Machine-learning estimates, not calculations

Calculations on Pmmn Cu3Al(001) on P6222 TaGe2(0001) with ML-r²SCAN+rVV10 yield a work of separation (WoS) of 3.11 J/m2. With ML-r²SCAN+rVV10, we obtain for the MoS2(0001) [R3m]/ThS2(001) [Pnma] interface a work of separation (WoS) of 0.4 J/m2. Calculations on the TiAl(101) [P4/mmm]/BaO2(110) [I4/mmm] interface with ML-r²SCAN+rVV10 (remark: this method failed a lab check: work of separation) yield a work of separation (WoS) of 3.17 J/m2. Calculations on the Be(10-10) [P63/mmc]/HfS2(0001) [P-3m1] interface with ML-r²SCAN+rVV10 (remark: this method failed a lab check: work of separation) yield a work of separation (WoS) of 0.54 J/m2. Calculations on La(111) on top of ZrO2(111) (baddeleyite type) with ML-r²SCAN+rVV10 (remark: this method failed a lab check: a work of adhesion's change between two substrates) yield an interfacial cleavage energy of 1.6 J/m2. Calculations on Fe(110) on top of C(111) (diamond type) with ML-r²SCAN+rVV10 (remark: this method failed its lab check) yield an interfacial cleavage energy of 2.45 J/m2. Calculations on the RuO2(100) [P42/mnm]/Cr3C(010) [Pnma] interface with ML-r²SCAN+rVV10 yield a work of separation (WoS) of 5.99 J/m2. With ML-r²SCAN+rVV10, we obtain for the Cu2SiSe3(010) [Cc]/KPrO2(10-14) [R-3m] interface a work of separation (WoS) of 0.75 J/m2.